# Output of a DFT surrogate

compound, space group, theory, m_e* along c [m_0]
Au6 Mg11 Se18 Si3 Te2, P-1, ML-DFT (r2SCAN), 0.31
Se2 Si1 Sr2 Te2, P2_1/m, ML-r2SCAN+rVV10, 0.44
In1 Mn2 S8 Sc3, R-3m, ML-DFT (r2SCAN), 0.66
Cl10 K3 N1 Np2, I4/mmm, ML-r2SCAN+rVV10, 16.4
LaYH2Cl4, P-6m2, ML-r2SCAN+rVV10, 11.5
Cl3 In1 Li1, R3, ML-r2SCAN+rVV10, 1.82
Ag1 Al1 Cd2 S4, I-4m2, ML-DFT (r2SCAN), 0.220
Ba2 Br3 Ca1 Cl3, Immm, ML-DFT (r2SCAN), 1.13
Tb(SH)S, P21/m, ML-DFT (r2SCAN), 0.94
Cl6 Cs1 Li1 Ti1, P312, ML-r2SCAN+rVV10, 19.4
Ba7 Cd1 I8 Lu8 O48, P-31c, ML-DFT (r2SCAN), 1.02
C4H5N3, Cmc21, ML-r2SCAN+rVV10, 2.63